Surrogate-model predictions

formula & theory & remark & result \\
\hline
NiGe(011) (Pnma)/Pt2B(0001) (P63/mmc) junction & estimated r2SCAN+rVV10 & - & ideal work of separation (W_sep) 2.9 J/m^2 \\
Ge(111) (Fd-3m)/PtS(100) (P42/mmc) junction & estimated r2SCAN+rVV10 & - & ideal work of separation (W_sep) 1.8 J/m^2 \\
Pm-3m CsAu(110) on F-43m GaSb(100) & estimated r2SCAN+rVV10 & - & ideal work of separation (W_sep) 0.7 J/m^2 \\
MoTe2(001) (P21/m)/Nb2GaC(0001) (P63/mmc) junction & estimated r2SCAN+rVV10 & - & ideal work of separation (W_sep) 2.1 J/m^2 \\
Zr5Al3C(10-11) (P63/mcm)/RbHoSe2(10-14) (R-3m) junction & estimated r2SCAN+rVV10 & this method failed a lab check: work of separation & ideal work of separation (W_sep) 1.3 J/m^2 \\
ZnCl2(010) (Pna21)/PtS(110) (P42/mmc) junction & estimated r2SCAN+rVV10 & - & ideal work of separation (W_sep) 0.6 J/m^2 \\
Ba2CaWO6(112) (I4/m)/Co3O4(110) (Fd-3m) junction & estimated r2SCAN+rVV10 & - & ideal work of separation (W_sep) 2.1 J/m^2 \\
Re(0001) on top of B-terminated W2B(001) & estimated r2SCAN+rVV10 & this method has passed no lab check, and failed one on pairs that react & separation work 5.4 J/m^2 \\
Ni2B(110) (I4/mcm)/RuAl(111) (Pm-3m) junction & estimated r2SCAN+rVV10 & - & ideal work of separation (W_sep) 5.8 J/m^2 \\
TiAlN2(110) (P4/mmm) [rock salt (100)]/Pt3Te4(0001) (R-3m) junction & estimated r2SCAN+rVV10 & - & ideal work of separation (W_sep) 0.9 J/m^2 \\
F-43m CuI(111)B on F-43m AlSb(111)A & estimated r2SCAN+rVV10 & - & ideal work of separation (W_sep) 0.9 J/m^2 \\
HfC(100) (Fm-3m)/MoSe2(0001) (P63/mmc) junction & estimated r2SCAN+rVV10 & this method failed a lab check: work of separation & ideal work of separation (W_sep) 0.5 J/m^2 \\
RbLaO2(0001) (R-3m)/BaAgP(0001) (P63/mmc) junction & estimated r2SCAN+rVV10 & - & ideal work of separation (W_sep) 1.1 J/m^2 \\
P6/mmm BaAg5(10-10) on Fm-3m CdO(100) & estimated r2SCAN+rVV10 & this method failed a lab check: work of separation & ideal work of separation (W_sep) 1.3 J/m^2 \\
Ru(0001) on top of VN(001) & estimated r2SCAN+rVV10 & this method has passed no lab check, and failed one on pairs that react & separation work 2.9 J/m^2 \\
P42/mnm IrO2(110) on P42/mnm TaO2(110) & estimated r2SCAN+rVV10 & - & ideal work of separation (W_sep) 2.9 J/m^2 \\
HfO2(001) (P42/nmc)/NiCl2(0001) (R-3m) junction & estimated r2SCAN+rVV10 & - & ideal work of separation (W_sep) 0.2 J/m^2 \\
Pnma Ca2Ge(100) on F-43m BP(110) & estimated r2SCAN+rVV10 & - & ideal work of separation (W_sep) 1.1 J/m^2 \\
TiSi2(021) (Cmcm)/TbHg(100) (Pm-3m) junction & estimated r2SCAN+rVV10 & - & ideal work of separation (W_sep) 3.1 J/m^2 \\
In(110) (I4/mmm)/NdZn(110) (Pm-3m) junction & estimated r2SCAN+rVV10 & - & ideal work of separation (W_sep) 1.8 J/m^2 \\
B6O(01-12) (R-3m)/SrMnO3(100) (Pm-3m) junction & estimated r2SCAN+rVV10 & - & ideal work of separation (W_sep) 3.6 J/m^2 \\
LiZnP(110) (F-43m)/GdTaO4(001) (P2/c) junction & estimated r2SCAN+rVV10 & - & ideal work of separation (W_sep) 0.9 J/m^2 \\
NiTiO3(0001) (R-3)/Si2N2O(010) (Cmc21) junction & estimated r2SCAN+rVV10 & - & ideal work of separation (W_sep) 2 J/m^2 \\
Al2O3(0001) (R-3c)/Pr2O2S(0001) (P-3m1) junction & estimated r2SCAN+rVV10 & - & ideal work of separation (W_sep) 1.8 J/m^2 \\
InGaAs2(100) (P-4m2) [zincblende (110)]/BaMoO4(001) (I41/a) junction & estimated r2SCAN+rVV10 & - & ideal work of separation (W_sep) 0.5 J/m^2 \\
Hf5Si3(10-11) (P63/mcm)/Pd2B(110) (Pnnm) junction & estimated r2SCAN+rVV10 & - & ideal work of separation (W_sep) 3.7 J/m^2 \\
P63/mmc Ru(10-10) on Fm-3m Ag(110) & estimated r2SCAN+rVV10 & - & ideal work of separation (W_sep) 2.9 J/m^2 \\
CaZn2As2(10-11) (P-3m1)/SrHfO3(010) (Pnma) junction & estimated r2SCAN+rVV10 & - & ideal work of separation (W_sep) 1.1 J/m^2 \\
P63/mmc NiAs(10-10) on Fm-3m Ir(111) & estimated r2SCAN+rVV10 & - & ideal work of separation (W_sep) 2.9 J/m^2 \\
RhSi(100) (P213)/VB2(10-12) (P6/mmm) junction & estimated r2SCAN+rVV10 & - & ideal work of separation (W_sep) 3.3 J/m^2 \\
Ca(111) on top of ZnO(11−20) & estimated r2SCAN+rVV10 & this method failed a lab check: a work of adhesion's change between two substrates & separation work 2 J/m^2 \\
LuPO4(110) (I41/amd)/HfSiO4(110) (I41/amd) junction & estimated r2SCAN+rVV10 & - & ideal work of separation (W_sep) 1.4 J/m^2 \\